ML-r2SCAN+rVV10 gives SiB:H glass (46 at.% Si, 32 at.% B and 22 at.% H, 1.954 g/cm3) (remark: a learned potential made the glass) a Young's modulus (Y) of 90 GPa.
ML-r2SCAN+rVV10 with HSE06 band edges predicts that cubic InAs(110) grown on rhombohedral MgTiO$_{3}$(10$\bar{1}$4) has a VBM of InAs relative to MgTiO$_{3}$ of 3.48 eV.
ML-DFT (r2SCAN) predicts that orthorhombic AuPt$_{6}$Ga in Fmmm, orthorhombic has a bulk elastic modulus of 235 GPa.
ML-hybrid DFT (HSE06) gives Ge on As's site in Hf2RhIrAs2 in Pm (remark: further charges may be stable) a (0/-1) CTL above the VBM of 0.01 eV.